Estimated by a model fitted to DFT

{"formula": "InTe (111) grown on ScSi (010)", "xc": "surrogate r2SCAN+rVV10", "interfacial work of separation [J/m²]": 1.4}
{"formula": "La2Hf2O7 (110) grown on LiO (11-20)", "xc": "surrogate r2SCAN+rVV10", "interfacial work of separation [J/m²]": 1}
{"formula": "TaTe4 (100) grown on AgAlTe2 (101)", "xc": "surrogate r2SCAN+rVV10", "remark": "this method failed a lab check: work of separation", "interfacial work of separation [J/m²]": 0.3}
{"formula": "Pa-3 CuS2(100) on P42/mnm IrO2(101)", "xc": "surrogate r2SCAN+rVV10", "interfacial work of separation [J/m²]": 1.1}
{"formula": "MoSi2 (001) grown on Cs2P3 (001)", "xc": "surrogate r2SCAN+rVV10", "remark": "this method failed a lab check: work of separation", "interfacial work of separation [J/m²]": 0.4}
{"formula": "NbSe2 (0001) grown on hexagonal Si3N4 (10-10)", "xc": "surrogate r2SCAN+rVV10", "remark": "this method failed a lab check: work of separation", "interfacial work of separation [J/m²]": 0.8}
{"formula": "P-3c1 Mg4Nb2O9(0001) on C2/c ZnSiO3(100)", "xc": "surrogate r2SCAN+rVV10", "interfacial work of separation [J/m²]": 1.9}
{"formula": "Th (111) grown on ZnSe (100)", "xc": "surrogate r2SCAN+rVV10", "remark": "this method failed a lab check: work of separation", "interfacial work of separation [J/m²]": 1.8}
{"formula": "TeO2 (101) grown on TbPO4 (110)", "xc": "surrogate r2SCAN+rVV10", "interfacial work of separation [J/m²]": 0.6}
{"formula": "TiN (001) deposited on Sr-terminated SrSnO3 (010)", "xc": "surrogate r2SCAN+rVV10", "remark": "this method failed a lab check: a work of adhesion's change between two substrates", "interfacial work of separation [J/m²]": 1.2}
{"formula": "V2C (010) grown on body-centered cubic W (111)", "xc": "surrogate r2SCAN+rVV10", "interfacial work of separation [J/m²]": 5.3}
{"formula": "Co2FeAl (111) grown on FeSn (0001)", "xc": "surrogate r2SCAN+rVV10", "interfacial work of separation [J/m²]": 4.2}
{"formula": "Y(0001) on LaPO4(001) (monazite structure)", "xc": "surrogate r2SCAN+rVV10", "remark": "this method failed a lab check: a work of adhesion's change between two substrates", "interfacial work of separation [J/m²]": 1.4}
{"formula": "I4/mcm Ni2B(110) on P-6m2 LiPd(10-10)", "xc": "surrogate r2SCAN+rVV10", "interfacial work of separation [J/m²]": 3.3}
{"formula": "ZrGe (001) grown on TaB (111)", "xc": "surrogate r2SCAN+rVV10", "interfacial work of separation [J/m²]": 3.1}
{"formula": "MoC (10-10) grown on TaO2 (110)", "xc": "surrogate r2SCAN+rVV10", "interfacial work of separation [J/m²]": 2.5}
{"formula": "HfH2 (112) grown on Mg (10-11)", "xc": "surrogate r2SCAN+rVV10", "interfacial work of separation [J/m²]": 1.7}
{"formula": "Co2FeAl (100) grown on ZrPtGe (001)", "xc": "surrogate r2SCAN+rVV10", "interfacial work of separation [J/m²]": 4}
{"formula": "TaGe2 (10-11) grown on Ir (110)", "xc": "surrogate r2SCAN+rVV10", "interfacial work of separation [J/m²]": 4.7}
{"formula": "CoAl (110) deposited on Na2O (110)", "xc": "surrogate r2SCAN+rVV10", "remark": "this method failed a lab check: a work of adhesion's change between two substrates", "interfacial work of separation [J/m²]": 1.3}
{"formula": "Tc (10-10) grown on Bi (01-12)", "xc": "surrogate r2SCAN+rVV10", "interfacial work of separation [J/m²]": 2.4}
{"formula": "YZn (100) grown on MnGa (001)", "xc": "surrogate r2SCAN+rVV10", "interfacial work of separation [J/m²]": 3.1}
{"formula": "I4/mcm Ta5Si3(110) on Im-3m Ta(100)", "xc": "surrogate r2SCAN+rVV10", "interfacial work of separation [J/m²]": 4.6}
{"formula": "P4/mmm CuAu(001) on Pm-3m YbIn(100)", "xc": "surrogate r2SCAN+rVV10", "interfacial work of separation [J/m²]": 2.8}